{"formula": "MgTa2O6 (101) (P42/mnm)/BN (0001) (P63/mmc) interface", "xc": "ML-r2SCAN+rVV10", "interface dipole (ID) [eV]": 0.1}
{"formula": "Ge36In7S49Te8 glass", "xc": "ML-r2SCAN+rVV10", "remark": "a learned potential made the glass", "average coordination number": 3}